A fitted model's guesses for real and hypothetical materials (not simulated directly).

Formula; Theory; Remark; Dens. [g cm⁻³]
a-Si₃₁Ge₁₆Se₂₉Te₂₄; ML-r2SCAN+rVV10; a learned potential made the glass; 4.07
amorphous Ti41Sn32Hf23Al4 oxide; ML-r2SCAN+rVV10; a learned potential made the glass; 6.18
amorphous Ni₄₄Al₄₃Nb₁₃ alloy; ML-r2SCAN meta-GGA; a learned potential made the glass; 6.24
a-Te₃₁Ge₇Se₆₂; ML-r2SCAN+rVV10; a learned potential made the glass; 4.80
amorphous Cu68B32 oxynitride with 12% N; ML-r2SCAN+rVV10; a learned potential made the glass; 4.40
amorphous 40.8Ta₂O₅-45.1TiO₂-14.1HfO₂ (mol%); ML-r2SCAN+rVV10; a learned potential made the glass; 6.81
amorphous Fe56B21Co23; ML-r2SCAN meta-GGA; a learned potential made the glass; 7.61
amorphous Ti₇₅Ni₁₂Ta₁₃ alloy; ML-r2SCAN meta-GGA; a learned potential made the glass; 6.68
amorphous 81TiO₂-16.1Nb₂O₅-3In₂O₃ (mol%); ML-r2SCAN+rVV10; a learned potential made the glass; 4.27
amorphous 50.4In₂O₃·49.6SnO₂; ML-r2SCAN+rVV10; a learned potential made the glass; 6.79
amorphous 75HfO₂-14.4Al₂O₃-10.6B₂O₃ (mol%); ML-r2SCAN+rVV10; a learned potential made the glass; 7.30
amorphous 72In₂O₃-28Ta₂O₅ (mol%); ML-r2SCAN+rVV10; a learned potential made the glass; 7.36